Machine-learning estimates, not calculations

R-3m Sr2NI(11-20) on Pnma YCuS2(001) was studied in ML-estimated r²SCAN+rVV10, where its work of separation equals 0.73 J/m².

Ca(111) on B-ended TaB2(0001) (aluminium diboride structure) was studied in ML-estimated r²SCAN+rVV10 (remark: this method has passed no lab check, and failed one on pairs that react), where its work of separation equals 2.96 J/m².

Within ML-estimated r²SCAN+rVV10, P4/mmm CuAu(110) on I4/mcm Zr2Si(101) is found to have a work of separation of 3.38 J/m².

Within ML-estimated r²SCAN+rVV10, CuAu-I-type platinum manganese (101) on a tetragonal copper dialuminide (211) substrate is found to have a work of separation of 3.31 J/m².

Cu3Au-type HfIr₃ (110) on a cubic ScPt (110) substrate was studied in ML-estimated r²SCAN+rVV10, where its work of separation equals 4.46 J/m².

Fm-3m RbBr(100) on Ama2 Sr2SnS4(010) was studied in ML-estimated r²SCAN+rVV10, where its work of separation equals 0.32 J/m².

Within ML-estimated r²SCAN+rVV10, β-Ta₂N (101̄0) on a cubic antiperovskite K₃OI (110) substrate (remark: this method failed a lab check: work of separation) is found to have a work of separation of 1.04 J/m².

Cmcm LaRh(010) on I4/mcm Pt3Ge(112) was studied in ML-estimated r²SCAN+rVV10, where its work of separation equals 2.92 J/m².

Within ML-estimated r²SCAN+rVV10, tetragonal AlGaAs₂ (100) [zincblende (110)] on a cubic copper(I) bromide (110) substrate is found to have a work of separation of 1.07 J/m².

orthorhombic Sr₂SnS₄ (100) on an orthorhombic scandium(III) telluride (001) substrate was studied in ML-estimated r²SCAN+rVV10, where its work of separation equals 0.64 J/m².

Within ML-estimated r²SCAN+rVV10, P63/mcm Hf5Ge3(0001) on I41md NbP(101) is found to have a work of separation of 3.57 J/m².

Within ML-estimated r²SCAN+rVV10, tetragonal MnPd (101) on a bcc chromium (110) substrate is found to have a work of separation of 3.5 J/m².

antifluorite dirhodium phosphide (111) on a cubic zinc selenide (110) substrate was studied in ML-estimated r²SCAN+rVV10 (remark: this method failed a lab check: work of separation), where its work of separation equals 0.93 J/m².

Within ML-estimated r²SCAN+rVV10, Cmcm ZrSi(010) on P21212 Pd7Se4(100) is found to have a work of separation of 2.61 J/m².

Within ML-estimated r²SCAN+rVV10, Pnnm In4Se3(100) on Amm2 BaTiO3(100) is found to have a work of separation of 0.74 J/m².

cubic CoGa (110) on an orthorhombic gadolinium scandate (001) substrate was studied in ML-estimated r²SCAN+rVV10 (remark: this method failed a lab check: work of separation), where its work of separation equals 1.49 J/m².